Output of a DFT surrogate for known or invented materials (not calculations)

BiCr2SbO8 [Cmmm] was studied in ML-r2SCAN+U, where its shear modulus equals 100 GPa. Within ML-r2SCAN, RbFO4·H2O [C2/c] is found to have a shear modulus of 6 GPa. AlInHgS4 [Cm] was studied in ML-r2SCAN, where its shear modulus equals 18 GPa. Within ML-r2SCAN, Pd6AgAl [P4/mmm] is found to have a shear modulus of 41 GPa. Within ML-r2SCAN, Sr18Zr2Al6Zn22Fe3 [P-4] is found to have a shear modulus of 22 GPa. Within ML-r2SCAN, Er2(C2O4)(HUO3)2·4H2O [P-1] is found to have a shear modulus of 25 GPa. Within ML-r2SCAN, Sc2ZnIn3 [I4_1md] is found to have a shear modulus of 44 GPa. mullite-type GdMn2O5 was studied in ML-r2SCAN+U, where its shear modulus equals 87 GPa.